Machine-learning estimates for materials that may not exist:

[ML-r2SCAN with hybrid band edges] 1L WSe2 channel with an a-Si0.6Be0.4O0.97N0.42 dielectric (remark: a learned potential made the glass; this method failed a lab check): barrier height for electrons going from the semiconductor to the insulator = 2.08 eV
[ML-DFT-r2SCAN] CuSbS [P213], point defect V_{Cu}^{0}, μ_Cu at the Cu-rich limit: E_f = 0.24 eV